Machine-learning estimates, not calculations

Task: estimate the estimated r²SCAN+rVV10 result for TiTc (100) grown on MoB (001).
Answer: ideal work of separation (W_sep) 5.91 J m-2

Q: What does estimated r²SCAN+rVV10 give for TiTe2 (0001) grown on trigonal GeO2 (10-10) (remark: this method failed a lab check: work of separation)?
A: The ideal work of separation (W_sep) is 0.36 J m-2.

Q: What does estimated r²SCAN+rVV10 give for Ti6Ge5 (010) grown on YbSi2 (10-11)?
A: The ideal work of separation (W_sep) is 2.26 J m-2.

Task: estimate the estimated r²SCAN+rVV10 result for Cu (111) bonded to fluorite-structured SrF2 (111) (remark: this method failed a lab check: a work of adhesion's change between two substrates).
Answer: separation work 0.45 J m-2

Task: estimate the estimated r²SCAN+rVV10 result for ZrNi3 (10-10) grown on c-BN (111)B (remark: this method failed a lab check: work of separation).
Answer: ideal work of separation (W_sep) 4.22 J m-2

Q: What does estimated r²SCAN+rVV10 give for F-43m SiC(110) on C2/m HgCdO2(11-1)?
A: The ideal work of separation (W_sep) is 2.64 J m-2.

Task: estimate the estimated r²SCAN+rVV10 result for ScAl3 (100) grown on ZrRh3 (111).
Answer: ideal work of separation (W_sep) 4.41 J m-2

Q: What does estimated r²SCAN+rVV10 give for NiB (010) grown on PdCu3 (100)?
A: The ideal work of separation (W_sep) is 3.15 J m-2.

Task: estimate the estimated r²SCAN+rVV10 result for P-6m2 MoP(10-11) on Fm-3m YP(100).
Answer: ideal work of separation (W_sep) 1.82 J m-2

Task: estimate the estimated r²SCAN+rVV10 result for P-6m2 WC(11-20) on R-3c AlF3(01-12) (remark: this method failed a lab check: work of separation).
Answer: ideal work of separation (W_sep) 0.88 J m-2

Task: estimate the estimated r²SCAN+rVV10 result for P-3m1 Ti2O(01-11) on Pmmm KAuO2(001) (remark: this method failed a lab check: work of separation).
Answer: ideal work of separation (W_sep) 0.24 J m-2

Q: What does estimated r²SCAN+rVV10 give for BaZrN2 (001) grown on KSnAs (10-10)?
A: The ideal work of separation (W_sep) is 0.95 J m-2.

Task: estimate the estimated r²SCAN+rVV10 result for Fm-3m PaN(100) on P42/mnm IrO2(110).
Answer: ideal work of separation (W_sep) 4.92 J m-2

Q: What does estimated r²SCAN+rVV10 give for PdTe (10-11) grown on LaZn5 (11-21)?
A: The ideal work of separation (W_sep) is 2.21 J m-2.

Task: estimate the estimated r²SCAN+rVV10 result for Fm-3m LiI(110) on Fm-3m GeTe(110).
Answer: ideal work of separation (W_sep) 0.5 J m-2

Q: What does estimated r²SCAN+rVV10 give for Ta (110) bonded to valentinite-structured Sb2O3 (100) (remark: this method failed a lab check: a work of adhesion's change between two substrates)?
A: The separation work is 0.85 J m-2.

Q: What does estimated r²SCAN+rVV10 give for TiN (001) bonded to rutile-structured SnO2 (110) (remark: this method failed a lab check: a work of adhesion's change between two substrates)?
A: The separation work is 2.06 J m-2.

Task: estimate the estimated r²SCAN+rVV10 result for Hf (10-10) grown on SnO2 (110) (remark: this method failed a lab check: work of separation).
Answer: ideal work of separation (W_sep) 3.68 J m-2

Task: estimate the estimated r²SCAN+rVV10 result for MoB2 (10-11) grown on Lu (0001).
Answer: ideal work of separation (W_sep) 4.77 J m-2

Q: What does estimated r²SCAN+rVV10 give for RuAl2 (001) grown on CdAs2 (100)?
A: The ideal work of separation (W_sep) is 1.74 J m-2.

Q: What does estimated r²SCAN+rVV10 give for YGa2 (0001) grown on MgF2 (110) (remark: this method failed a lab check: work of separation)?
A: The ideal work of separation (W_sep) is 0.86 J m-2.

Q: What does estimated r²SCAN+rVV10 give for Cu2CdGeTe4 (001) grown on Ca4P2O (001)?
A: The ideal work of separation (W_sep) is 0.88 J m-2.

Task: estimate the estimated r²SCAN+rVV10 result for I4/mmm MoSi2(101) on R-3 CaSnF6(11-20) (remark: this method failed a lab check: work of separation).
Answer: ideal work of separation (W_sep) 0.9 J m-2

Task: estimate the estimated r²SCAN+rVV10 result for Fm-3m NiSi2(110) on Fm-3m ThN(100).
Answer: ideal work of separation (W_sep) 2.33 J m-2